Machine-learning estimates, not calculations

R-3m YOF(01-12) on P21/c BaO2H2(001) by ML-estimated r2SCAN+rVV10 => work of separation (WoS) 1.03 J m-2
tetragonal Mo2B(001)/cubic ZrRu(111) interface by ML-estimated r2SCAN+rVV10 => work of separation (WoS) 4.7 J m-2
tetragonal ZrAl3(001)/orthorhombic perovskite BaTiO3(100) interface by ML-estimated r2SCAN+rVV10 (remark: this method failed a lab check: work of separation) => work of separation (WoS) 2.41 J m-2
Im-3m W(111) on F-43m AlP(100) by ML-estimated r2SCAN+rVV10 (remark: this method failed a lab check: work of separation) => work of separation (WoS) 3.61 J m-2
SiC(100) [F-43m]/tetragonal Ba3In2O6(001) interface by ML-estimated r2SCAN+rVV10 => work of separation (WoS) 2.74 J m-2
tetragonal PdHg(110)/hexagonal Be(0001) interface by ML-estimated r2SCAN+rVV10 => work of separation (WoS) 2.51 J m-2
cubic Ge(100)/orthorhombic Ba3P4(110) interface by ML-estimated r2SCAN+rVV10 => work of separation (WoS) 1.25 J m-2
tetragonal MoSi2(101)/body-centered cubic Li(111) interface by ML-estimated r2SCAN+rVV10 => work of separation (WoS) 2.51 J m-2
cubic LaMg(110)/orthorhombic RuAs2(001) interface by ML-estimated r2SCAN+rVV10 (remark: this method failed a lab check: work of separation) => work of separation (WoS) 3.11 J m-2
cubic LaSn3(100)/orthorhombic RuSb2(101) interface by ML-estimated r2SCAN+rVV10 (remark: this method failed a lab check: work of separation) => work of separation (WoS) 1.85 J m-2
AlB2-type ThNi2(10-10)/orthorhombic ZnSb(100) interface by ML-estimated r2SCAN+rVV10 (remark: this method failed a lab check: work of separation) => work of separation (WoS) 2.89 J m-2
cubic AcH2(110)/hexagonal WS2(0001) interface by ML-estimated r2SCAN+rVV10 (remark: this method failed a lab check: work of separation) => work of separation (WoS) 1.03 J m-2
hexagonal LiO(0001)/rhombohedral MgPSe3(0001) interface by ML-estimated r2SCAN+rVV10 => work of separation (WoS) 0.34 J m-2
Pn-3m Ag2O(110) on P21/m HfSe3(001) by ML-estimated r2SCAN+rVV10 => work of separation (WoS) 0.85 J m-2
hexagonal Pm(0001)/B1 MgO(100) interface by ML-estimated r2SCAN+rVV10 (remark: this method failed a lab check: work of separation) => work of separation (WoS) 0.8 J m-2
Pm-3m YMg(100) on Pnma ZrGe(010) by ML-estimated r2SCAN+rVV10 => work of separation (WoS) 2.32 J m-2
orthorhombic Si2CN4(100)/tetragonal KAlF4(001) interface by ML-estimated r2SCAN+rVV10 => work of separation (WoS) 0.17 J m-2
Cmcm DyCl3(001) on Pm-3m BaZrO3(100) by ML-estimated r2SCAN+rVV10 => work of separation (WoS) 0.35 J m-2
trigonal BaMg2Bi2(0001)/hexagonal BeO(11-20) interface by ML-estimated r2SCAN+rVV10 => work of separation (WoS) 0.47 J m-2
D8m W5Si3(101)/tetragonal TiGa3(101) interface by ML-estimated r2SCAN+rVV10 => work of separation (WoS) 4.16 J m-2
cubic CoAl(100)/rhombohedral Ni3Se2(10-11) interface by ML-estimated r2SCAN+rVV10 => work of separation (WoS) 3.16 J m-2
hexagonal ZrB2(10-11)/orthorhombic HfSi(110) interface by ML-estimated r2SCAN+rVV10 => work of separation (WoS) 3.14 J m-2
orthorhombic Hf3AlN(001)/orthorhombic PbCl2(100) interface by ML-estimated r2SCAN+rVV10 (remark: this method failed a lab check: work of separation) => work of separation (WoS) 1.56 J m-2
P3121 AlPO4(0001) on P63mc BeO(11-20) by ML-estimated r2SCAN+rVV10 => work of separation (WoS) 0.92 J m-2